formula & theory & remark & hole barrier from the first layer into the second [eV] \\
\hline
PbZr0.25Ti0.75O3/La0.5Y0.5ScO3 on NdScO3(001) & an ML model of a dielectric-dependent hybrid with spin–orbit coupling & this method failed a lab check & 1.01 \\